Estimates for ideal, clean interfaces

Crystal & Method & Remark & Result \\
\hline
P21/c PrCuS2(001) on P42/nmc ZrO2(101) & surrogate r2SCAN+rVV10 & - & work of interfacial separation 0.9 J/m² \\
TiIr3(100)/ZrIr3(100) & surrogate r2SCAN+rVV10 & - & work of interfacial separation 7.5 J/m² \\
MoC(10-10)/orthorhombic BaTiO3(010) & surrogate r2SCAN+rVV10 & this method failed a lab check: work of separation & work of interfacial separation 1.3 J/m² \\
Zr2Ni(211)/KF(100) & surrogate r2SCAN+rVV10 & this method failed a lab check: work of separation & work of interfacial separation 0.6 J/m² \\
Im-3m W(110) on Cmcm ScGe(010) & surrogate r2SCAN+rVV10 & - & work of interfacial separation 3.2 J/m² \\
InBi(102)/ScAlO3(100) & surrogate r2SCAN+rVV10 & this method failed a lab check: work of separation & work of interfacial separation 0.5 J/m² \\
LiTl(100)/PtSi(011) & surrogate r2SCAN+rVV10 & - & work of interfacial separation 1.9 J/m² \\
MoSi2(110)/CoAl(110) & surrogate r2SCAN+rVV10 & - & work of interfacial separation 4.2 J/m² \\
YbSi2(11-20)/TmAu(100) & surrogate r2SCAN+rVV10 & - & work of interfacial separation 2.5 J/m² \\
CaO(001) (rock salt structure)–Al(111) interface & surrogate r2SCAN+rVV10 & this method failed a lab check: a work of adhesion's change between two substrates & work of separation (WoS) 0.9 J/m² \\
tetragonal ZrO2(101)/KSmS2(0001) & surrogate r2SCAN+rVV10 & - & work of interfacial separation 0.3 J/m² \\
HfO2(110) (polar orthorhombic hafnia structure)–CuZn(110) interface & surrogate r2SCAN+rVV10 & this method failed a lab check: a work of adhesion's change between two substrates & work of separation (WoS) 1.3 J/m² \\
InSb(111)A/BaTe3(101) & surrogate r2SCAN+rVV10 & - & work of interfacial separation 0.5 J/m² \\
Ni3Si(111)/YPd3(111) & surrogate r2SCAN+rVV10 & - & work of interfacial separation 3.4 J/m² \\
SmRh(110)/CuAu(001) & surrogate r2SCAN+rVV10 & - & work of interfacial separation 3.2 J/m² \\
Pnma PdSi(111) on Pm-3m AuZn(100) & surrogate r2SCAN+rVV10 & - & work of interfacial separation 2.4 J/m² \\